Estimates for ideal, clean interfaces

Q: What does surrogate r²SCAN+rVV10 give for Mg2GeO4 (110) (Fd-3m) on a ZnCr2O4 (110) (Fd-3m) substrate?
A: The work of separation (WoS) is 4.2 J/m^2.

Q: What does surrogate r²SCAN+rVV10 give for PdAs2 (110) (Pa-3) on an AlSb (110) (F-43m) substrate (remark: this method failed a lab check: work of separation)?
A: The work of separation (WoS) is 1.3 J/m^2.

Task: estimate the surrogate r²SCAN+rVV10 result for Fm-3m Rh(111) on P63/mcm Nb5N6(10-12).
Answer: work of separation (WoS) 3.1 J/m^2

Q: What does surrogate r²SCAN+rVV10 give for Fm-3m Ag(110) on I41/amd YSi2(001)?
A: The work of separation (WoS) is 2.1 J/m^2.

Task: estimate the surrogate r²SCAN+rVV10 result for CuPd (110) in contact with baddeleyite-structured HfO2 (−111) (remark: this method failed a lab check: a work of adhesion's change between two substrates).
Answer: interfacial cleavage energy 1.2 J/m^2

Task: estimate the surrogate r²SCAN+rVV10 result for BaMgF4 (010) (Cmc21) on an InGaP2 (112) (P-4m2) [zincblende (110)] substrate.
Answer: work of separation (WoS) 0.6 J/m^2

Task: estimate the surrogate r²SCAN+rVV10 result for Ni3Sn4 (100) (C2/m) on a Cu3Al (001) (Pmmn) substrate.
Answer: work of separation (WoS) 2.8 J/m^2

Task: estimate the surrogate r²SCAN+rVV10 result for Sc2C (01-11) (P-3m1) on a SiTe2 (0001) (P-3m1) substrate.
Answer: work of separation (WoS) 1.8 J/m^2

Task: estimate the surrogate r²SCAN+rVV10 result for Cr (100) (Im-3m) on a TaNi2 (112) (I4/mmm) substrate.
Answer: work of separation (WoS) 4 J/m^2

Task: estimate the surrogate r²SCAN+rVV10 result for K2MgH4 (001) (I4/mmm) on an AlInAs2 (100) (P-4m2) [zincblende (110)] substrate.
Answer: work of separation (WoS) 0.5 J/m^2

Q: What does surrogate r²SCAN+rVV10 give for NbSe2 (0001) (P63/mmc) on a Ti (0001) (P63/mmc) substrate?
A: The work of separation (WoS) is 3.1 J/m^2.

Q: What does surrogate r²SCAN+rVV10 give for Pb (001) in contact with Na2O (110) (remark: this method failed a lab check: a work of adhesion's change between two substrates)?
A: The interfacial cleavage energy is 0.7 J/m^2.

Q: What does surrogate r²SCAN+rVV10 give for ZnGeP2 (100) (I-42d) on an AlP (100) (F-43m) substrate?
A: The work of separation (WoS) is 2.4 J/m^2.

Task: estimate the surrogate r²SCAN+rVV10 result for NaMgF3 (001) (Pnma) on a ZnTe (110) (F-43m) substrate.
Answer: work of separation (WoS) 0.3 J/m^2

Q: What does surrogate r²SCAN+rVV10 give for Ni (110) (Fm-3m) on a BiInO3 (100) (Pna21) substrate (remark: this method failed a lab check: work of separation)?
A: The work of separation (WoS) is 1.9 J/m^2.

Q: What does surrogate r²SCAN+rVV10 give for P6/mmm HfB2(11-20) on Pnma Ni2Si(001)?
A: The work of separation (WoS) is 4.1 J/m^2.

Q: What does surrogate r²SCAN+rVV10 give for TaS2 (0001) (P63/mmc) on a Ta5Si3 (110) (I4/mcm) substrate?
A: The work of separation (WoS) is 2.4 J/m^2.

Q: What does surrogate r²SCAN+rVV10 give for Cu (001) in contact with C54-structured TiSi2 (001) (remark: this method has passed no lab check, and failed one on pairs that react)?
A: The interfacial cleavage energy is 3.2 J/m^2.

Q: What does surrogate r²SCAN+rVV10 give for Ag2SO4 (011) (Fddd) on a SrZrO3 (001) (Pnma) substrate?
A: The work of separation (WoS) is 1.4 J/m^2.

Task: estimate the surrogate r²SCAN+rVV10 result for NbAs (103) (I41md) on a LaCuOS (001) (P4/nmm) substrate (remark: this method failed a lab check: work of separation).
Answer: work of separation (WoS) 1.4 J/m^2

Task: estimate the surrogate r²SCAN+rVV10 result for AgMg (110) in contact with SrHfO3 (001) (remark: this method failed a lab check: a work of adhesion's change between two substrates).
Answer: interfacial cleavage energy 1.3 J/m^2

Task: estimate the surrogate r²SCAN+rVV10 result for Fd-3m PrPt2(111) on P4/mmm TiAl(001).
Answer: work of separation (WoS) 3.8 J/m^2

Task: estimate the surrogate r²SCAN+rVV10 result for Pd (111) in contact with KBr (110) (remark: this method failed a lab check: a work of adhesion's change between two substrates).
Answer: interfacial cleavage energy 0.6 J/m^2

Q: What does surrogate r²SCAN+rVV10 give for P63/mmc Ho(10-10) on P63/mmc NbSe2(0001)?
A: The work of separation (WoS) is 2.7 J/m^2.

Q: What does surrogate r²SCAN+rVV10 give for Sc2C (0001) (P-3m1) on a Nb21S8 (100) (I4/m) substrate?
A: The work of separation (WoS) is 2.8 J/m^2.

Task: estimate the surrogate r²SCAN+rVV10 result for YTaO4 (11-1) (P2/c) on a KCl (110) (Fm-3m) substrate.
Answer: work of separation (WoS) 0.5 J/m^2

Task: estimate the surrogate r²SCAN+rVV10 result for ZrSiSe (001) (P4/nmm) on a HfC (100) (Fm-3m) substrate.
Answer: work of separation (WoS) 0.6 J/m^2

Q: What does surrogate r²SCAN+rVV10 give for LaRh2 (111) (Fd-3m) on a HfMo2 (111) (Fd-3m) substrate?
A: The work of separation (WoS) is 4.9 J/m^2.

Task: estimate the surrogate r²SCAN+rVV10 result for Fm-3m Rh(100) on Fddd TiGe2(010).
Answer: work of separation (WoS) 4.4 J/m^2

Q: What does surrogate r²SCAN+rVV10 give for Pd4S (100) (P-421c) on a Ru (10-10) (P63/mmc) substrate?
A: The work of separation (WoS) is 4.1 J/m^2.

Task: estimate the surrogate r²SCAN+rVV10 result for HfTe3 (001) (P21/m) on a LiRhO2 (10-14) (R-3m) substrate (remark: this method failed a lab check: work of separation).
Answer: work of separation (WoS) 1.2 J/m^2

Task: estimate the surrogate r²SCAN+rVV10 result for LaTaO4 (001) (P21/c) on a K3Bi (0001) (P63/mmc) substrate.
Answer: work of separation (WoS) 0.8 J/m^2